{"compound": "Li2SO3", "space_group": "P21/c", "system": "Li migration by the interstitial mechanism, charge: 1, path: the easiest", "method": "ML-r2SCAN on a learned potential's paths", "activation energy for migration [eV]": 0.30}
{"compound": "RbI3", "space_group": "Pnma", "system": "S_{I} defect", "method": "ML-r2SCAN+rVV10 with HSE06 band edges", "remark": "further charges may be stable", "(0/-1) CTL above the VBM [eV]": 1.12}
{"compound": "Li4Ga8Nb3VN16", "space_group": "P21", "system": "(001) surface", "method": "ML-r2SCAN meta-GGA", "surface energy σ [J/m²]": 1.42}
{"compound": "rhombohedral Ti2O3 (01-12)/tetragonal CoPt (001) interface", "method": "ML-r2SCAN+rVV10", "remark": "this method failed a lab check", "work of separation [J/m²]": 2.64}
{"compound": "Na2AuSb", "space_group": "Cmcm", "system": "Nd on Na's site, in the growth that favours it most", "method": "ML-r2SCAN+rVV10 with HSE06 band edges", "remark": "further charges may be stable", "defect formation enthalpy with the Fermi energy at midgap [eV]": 0.74}
{"compound": "Ba3Au2P4", "space_group": "C2/m", "system": "barium vacancy diffusion, path: the easiest", "method": "ML-r2SCAN on a learned potential's paths", "activation energy for migration [eV]": 1.61}
{"compound": "Fe56Ta13B31 glass", "method": "ML-r2SCAN meta-GGA", "remark": "a learned potential made the glass; the modulus is about 15% above a fully relaxed glass's", "Young's modulus E [GPa]": 205}
{"compound": "Si73C23O4 glass (ρ = 2.517 g/cm³)", "method": "ML-r2SCAN+rVV10", "remark": "a learned potential made the glass", "formation energy per atom [eV/atom]": 0.07}
{"compound": "cubic Al (111) deposited on cubic RbCl (100)", "method": "ML-r2SCAN+rVV10 with HSE06 band edges", "remark": "this method failed a lab check", "electron Schottky barrier [eV]": 2.48}
{"compound": "NbGaSi", "space_group": "Fdd2", "method": "ML-r2SCAN meta-GGA", "bare plasma frequency ωpl [eV]": 4.46}
{"compound": "Si0.84Mg0.16O1.552N0.192 glass", "method": "ML-r2SCAN meta-GGA", "remark": "a learned potential made the glass", "static dielectric constant": 5.20}
{"compound": "Ni (001)/BaO (001) stack", "method": "ML-r2SCAN+rVV10", "remark": "this method failed a lab check", "work of separation [J/m²]": 1.18}
{"compound": "CaSnSCl2", "space_group": "R3", "method": "ML-r2SCAN+rVV10", "predicted bandgap energy [eV]": 2.92}
{"compound": "71.8WO3-28.2La2O3 glass (mol%)", "method": "ML-r2SCAN+rVV10", "remark": "a learned potential made the glass", "Young's modulus E [GPa]": 49.0}
{"compound": "Ag2MgGeO4", "space_group": "I-4", "system": "interstitial H", "method": "ML-HSE06 hybrid DFT", "remark": "further charges may be stable", "(+1/0) CTL above the VBM [eV]": 1.93}
{"compound": "Fm-3m LaTe(100) on Pmc21 AlGaN2(100) [wurtzite (11-20)], fit 2", "method": "ML-r2SCAN+rVV10", "remark": "this method failed a lab check", "work of separation [J/m²]": 1.30}
{"compound": "Hf2Si2Ru2Au", "space_group": "Pmmm", "method": "ML-HSE06 hybrid DFT", "predicted bandgap energy [eV]": 0.00}
{"compound": "Mg2Ti3O8", "space_group": "C2/m", "method": "ML-r2SCAN meta-GGA", "electron band mass [mₑ]": 1.82}
{"compound": "Ti3Fe6Ge2", "space_group": "Im-3m", "method": "ML-r2SCAN meta-GGA", "modulus of rigidity [GPa]": 82}
{"compound": "Er4ZnIn3", "space_group": "P4/mmm", "system": "(211) surface", "method": "ML-r2SCAN+rVV10", "E_vac − EF [eV]": 3.61}
{"compound": "LiAgGa2O4", "space_group": "P-3m1", "method": "ML-r2SCAN meta-GGA", "effective mass of holes [mₑ]": 2.10}
{"compound": "62HfO2-29.3ZrO2-8.7La2O3 glass (mol%)", "method": "ML-r2SCAN meta-GGA", "remark": "a learned potential made the glass", "static dielectric constant": 21.5}
{"compound": "Li2PdF6", "space_group": "P42/mnm", "method": "ML-r2SCAN meta-GGA", "predicted bandgap energy [eV]": 2.49}
{"compound": "cubic SrS (100) grown on orthorhombic TlI (010), coincidence cell 3", "method": "ML-r2SCAN+rVV10 with HSE06 band edges", "valence band offset Ev(SrS) − Ev(TlI) [eV]": -0.27}
{"compound": "TlAs4F13", "space_group": "I-4", "method": "ML-r2SCAN meta-GGA", "incompressibility [GPa]": 12.4}
{"compound": "CaY2ZrO6", "space_group": "R3", "method": "ML-HSE06 hybrid DFT", "predicted bandgap energy [eV]": 6.34}
{"compound": "Ca8Al12PoO24Se", "space_group": "P-43m", "method": "ML-HSE06 hybrid DFT", "E_form [eV/atom]": -3.06}
{"compound": "CeTiO4", "space_group": "C2/m", "system": "(001) surface", "method": "an ML model of the study of adsorption in HSE06+D4 (starting from r2SCAN's structures)", "H2O adsorption energy (HSE06+D4) [eV]": -0.70}
{"compound": "Zr8MoW3Se28", "space_group": "P2/c", "method": "ML-r2SCAN meta-GGA", "incompressibility [GPa]": 22.8}
{"compound": "GaAsTe", "space_group": "Pnma", "method": "ML-r2SCAN+rVV10", "modulus of rigidity [GPa]": 17.2}
{"compound": "TaOF3", "space_group": "Aem2", "system": "at 300 K", "method": "ML-r2SCAN+rVV10", "lattice thermal conductivity κl in the absence of isotopic disorder [W/mK]": 4.2}
{"compound": "Pd3Cu2Al", "space_group": "Cmmm", "method": "ML-r2SCAN meta-GGA", "E_form [eV/atom]": -0.49}